Crystal & Space group & System & Functional & Remark & Result \\
\hline
LiCdCu2P2 & P-3m1 & - & ML-DFT-r2SCAN & - & maximum spin moment within an atomic sphere 0.28 Bohr magnetons \\
Rb2Be2Si3O9 & P-1 & - & ML-DFT-r2SCAN & - & energy separation ΔE to the next valence band 0.014 eV \\
AgHg$_2$BTe$_4$ & I-4, no. 82 & - & ML-DFT-r2SCAN & - & phonon cutoff frequency 503 1/cm \\
Tb$_2$Pd$_2$Ga & P4/mbm, no. 127 & - & ML-DFT-r2SCAN & - & reflectance at 450 nm 48.1 % \\
Ba$_2$Ni$_2$Co & C2/c, no. 15 & - & ML-DFT-r2SCAN & - & interband contribution to ε$_2$ at 3 eV 11.3 \\
Ti$_{18}$IrPd$_2$Rh$_2$Au$_4$ & Immm, no. 71 & - & ML-DFT-r2SCAN & - & interband contribution to ε$_2$ at 5 eV 8.8 \\
CuCoS$_2$ & R3m, no. 160 & missing Co atom (V$_\text{Co}$), under the most favorable growth conditions for the defect & ML-r²SCAN with HSE06 band edges & further charges may be stable & ΔE$_f$(q = 0) with the Fermi energy at the VBM 1.87 eV \\
WC(10-11)/TaC(100), lattice match 2 & - & - & ML-r²SCAN+rVV10 & - & minimum distance across the interface d$_{min}$ 2.07 Å \\